Estimates, from a fitted model

For each compound: ML-estimated band gap E_g [eV]; ML-estimated Debye characteristic temperature [K]
KCo2O2: 1.42, 312
Rb2PtO2: 2.05, 243
RbInSeO: 2.46, 189
Ba4MgCoRuO8: 1.18, 332
K4MoO5: 3.43, 284
Ibam Ni5Br2O4: 2.83, 322
KGa5Zn4S12: 3.20, 292
Nd3NiAlSe7: 1.39, 240
TbInTe3: 0.89, 163
ZnSn0.95Yb0.05P2: 1.49, 352
SrNb2P2O11: 3.46, 459
La1.6Nd0.4MgMoO6: 1.03, 449
K2TiCu2O4: 2.58, 315
Sr2VNiO6: 1.29, 437
TbCd3P3: 1.00, 273
Cd0.94Ni0.06O: 2.41, 334
CeDy4MnO9: 2.39, 395
P-3m1 Ba1.724H2.447Cl0.6Br0.4: 3.17, 235
Nd4Ga0.9In0.1SbS9: 2.22, 272
CsNi0.4Fe1.6Se3: 0.51, 166
Cd2AgBiS4: 1.47, 208
F-43m AlAs0.15Sb0.85: 1.59, 306
Pnma Li6NbTlAs4: 1.20, 269
Ca3Mg2Cr2O8: 2.86, 597
Eu3W(PO4)2: 1.54, 346
Cd0.13Ca0.87O: 5.38, 568
Ga0.6In0.4P0.173Sb0.827: 0.54, 247
NdGaSSeO: 2.31, 268
Cu0.85Ni0.15Bi2O4: 1.70, 249
Bi0.8Sb0.2MnVO5: 1.87, 322
BaNd2ZnSe5: 1.99, 229
SbHg3S4Br: 2.27, 151